Approximate values from a learned model for materials that may not exist (not first-principles results)

## orthorhombic Ag₂MgSiTe₄ (space group No. 31), point defect Ni_Ag
an ML model of the study of a defect (r2SCAN, against HSE06's band edges) results
remark: further charges may be stable
formation energy of the defect with the Fermi level at mid-gap, under growth conditions that favour it: 1.09 eV

## HfCo$_{2}$ deposited on ZnSe(001)
ML-DFT (r2SCAN) results
interface energy: 0.70 J m⁻²

## amorphous Ga15Ge12Se73
an ML model of a learned potential results
mass density (ρ): 4.23 g/cm^3

## Sr2VO4F (space group Pna21), (010) surface
ML-r2SCAN+U+rVV10 results
E$_{surf}$: 0.76 J m⁻²

## ScAu on 6H-SiC(0001)
ML-DFT (r2SCAN) results
interface energy: 1.49 J m⁻²

## ML MoSSe (S side down) contacted by Zr(0001)
ML-r2SCAN+rVV10 results
rigid work of separation: 3.19 J m⁻²

## Tl(0001) on top of TaB(101)
ML-r2SCAN+rVV10 results
remark: this method failed a lab check
work of separation (WoS): 1.71 J m⁻²

## H$_{7}$Mg$_{2}$Rb$_{3}$ (space group I4/mmm)
ML-DFT (r2SCAN) results
valence-band hole effective mass: 1.43 m_0